Estimates, from a fitted model

Table. ML-estimated static relative permittivity.
O15 Ru2 Sr5 W2, 25
PbTi0.69Hf0.31O3, 250
Ca0.4Ni0.6O, 12
Na2Fe2Al2O7, 9
F1 O3, 3.8
zinc zirconate, 22
Ca3 Ge2 La1 Nb3 O16, 26
Na3Ta0.3Sb0.7Y0.076O4.115 (C2/c), 10
Eu1 K1 O4 W1, 14
Co1 O4 Y2 (I4/mmm, no. 139), 19
Ba1 Ge1 O6 Te1, 9
Ba0.6Sr0.4MnO3, 35